All results below come from a machine-learned surrogate that estimates what the named method would give; none is a calculation or measurement. Some random noise has been added.

Q: What is the ML-r²SCAN dopant segregation energy (best interface site relative to the semiconductor interior, negative if the interface is preferred) for substitutional Ge on the Si site at the interface of silicon(111) with an overlayer of Mo3Ge (A15) (remark: an idealized interface)? A: -0.17 eV.
In ML-HSE06, the complex binding energy (neutral pair from neutral constituents, positive means attraction) associated with Sc on Hf's site next to interstitial Cr in HfZrO4 (Pc, an ordered alloy) is 5.6 eV.
The ML-HSE06 prediction for the defect-pair binding energy of the 1NN complex of Ca occupying one W site with the S vacancy in single-layer tungsten disulfide (remark: all defects neutral) is 1.3 eV.
Note that the ML-r2SCAN+rVV10 impurity-modified work of separation for indium(101) deposited over C at a coverage of 0.59 ML on hafnium carbide (110) (remark: this method has passed no lab check, and failed one on pairs that react) is about 1.2 J/m².
Next is interstitial F at the interface between trimolybdenum silicide and germanium(001) (remark: an idealized interface), where ML-r²SCAN puts the bulk-to-interface segregation energy at -1.65 eV.
In this work, the neutral-interstitial binding energy for Hf at an interstitial site held at a vacant site bordered by three Ge in substitutional positions in Si at the ML-HSE06 level is 3.40 eV.
The predicted E_bind (neutral pair from neutral constituents, positive means attraction) for a nearest-neighbor Al_i–Li_i pair in alpha-quartz O2Si (#154), using ML-HSE06, is about 0.6 eV.
